According to ML-r²SCAN shifted to the HSE06 gap, LaCdSbTe (P4/nmm) has a refractive index at 589 nm (E ⊥ c) of 4.56. At the ML-r²SCAN shifted to the HSE06 gap level, AgSiP (R3m) shows a refractive index at 589 nm (E ⊥ c) of 3.98. At the ML-r²SCAN shifted to the HSE06 gap level, ScGeSbO<sub>6</sub> (P4<sub>2</sub>nm) shows a refractive index at 589 nm (E ⊥ c) of 1.96. According to ML-r²SCAN+rVV10 shifted to the HSE06 gap, Ca<sub>2</sub>Ga<sub>2</sub>S<sub>6</sub> (R-3) has a refractive index at 589 nm (E ⊥ c) of 2.42. At the ML-r²SCAN+rVV10 shifted to the HSE06 gap level, LiInSnSe<sub>4</sub> (I-4) shows a refractive index at 589 nm (E ⊥ c) of 2.79. At the ML-r²SCAN+rVV10 shifted to the HSE06 gap level, Cs<sub>2</sub>PbBrCl<sub>3</sub> (I4mm) shows a refractive index at 589 nm (E ⊥ c) of 1.88. At the ML-r²SCAN shifted to the HSE06 gap + spin-orbit coupling level, Sr<sub>2</sub>(OH)<sub>2</sub>BrCl (P3m1) shows a refractive index at 589 nm (E ⊥ c) of 1.69. According to ML-r²SCAN+rVV10 shifted to the HSE06 gap, MgCdSn2As4 (I-4) has a refractive index at 589 nm (E ⊥ c) of 4.03. At the ML-r²SCAN shifted to the HSE06 gap level, Ca<sub>2</sub>SeF<sub>2</sub> (I4/mmm) shows a refractive index at 589 nm (E ⊥ c) of 2.11. At the ML-r²SCAN+rVV10 shifted to the HSE06 gap level, Na<sub>2</sub>PaI<sub>6</sub> (R-3) shows a refractive index at 589 nm (E ⊥ c) of 1.95. According to ML-r²SCAN+rVV10 shifted to the HSE06 gap, Cs<sub>2</sub>LaDyS<sub>4</sub> (P-3m1) has a refractive index at 589 nm (E ⊥ c) of 2.27. According to ML-r²SCAN+rVV10 shifted to the HSE06 gap, tantalum oxide trifluoride (P4<sub>2</sub>/mnm) has a refractive index at 589 nm (E ⊥ c) of 1.68. At the ML-r²SCAN shifted to the HSE06 gap level, Ag<sub>2</sub>In<sub>4</sub>O<sub>7</sub> (P-31m) shows a refractive index at 589 nm (E ⊥ c) of 2.17. At the ML-r²SCAN+U shifted to the HSE06 gap level, Mn<sub>4</sub>Ta<sub>2</sub>S<sub>9</sub> (P-3c1) shows a refractive index at 589 nm (E ⊥ c) of 3.83. At the ML-r²SCAN+U shifted to the HSE06 gap level, SrCo<sub>2</sub>(PO<sub>4</sub>)<sub>2</sub> (R-3) shows a refractive index at 589 nm (E ⊥ c) of 1.76. At the ML-r²SCAN shifted to the HSE06 gap level, Sr<sub>3</sub>YB<sub>9</sub>O<sub>18</sub> (P6<sub>3</sub>/m) shows a refractive index at 589 nm (E ⊥ c) of 1.67. At the ML-r²SCAN shifted to the HSE06 gap level, Na<sub>2</sub>BaF<sub>4</sub> (I4<sub>1</sub>/amd) shows a refractive index at 589 nm (E ⊥ c) of 1.44. According to ML-r²SCAN shifted to the HSE06 gap, CsYMo2O8 (P-3m1) has a refractive index at 589 nm (E ⊥ c) of 1.79. At the ML-r²SCAN+U+rVV10 shifted to the HSE06 gap level, dipotassium hexachlorotungstate (I4/mmm) shows a refractive index at 589 nm (E ⊥ c) of 1.97. At the ML-r²SCAN shifted to the HSE06 gap level, Ti<sub>2</sub>O<sub>3</sub>S (P4/nmm) shows a refractive index at 589 nm (E ⊥ c) of 3.37. According to ML-r²SCAN+rVV10 shifted to the HSE06 gap, NbOCl3 (P-421m) has a refractive index at 589 nm (E ⊥ c) of 2.12. According to ML-r²SCAN shifted to the HSE06 gap, Ag<sub>3</sub>Sc<sub>3</sub>ZrS<sub>8</sub> (R-3m) has a refractive index at 589 nm (E ⊥ c) of 3.00. According to ML-r²SCAN+U shifted to the HSE06 gap, CsBa2Cr2F11 (I4/mmm) has a refractive index at 589 nm (E ⊥ c) of 1.50. At the ML-r²SCAN shifted to the HSE06 gap level, La<sub>3</sub>CoSiTe<sub>7</sub> (P6<sub>3</sub>) shows a refractive index at 589 nm (E ⊥ c) of 3.71.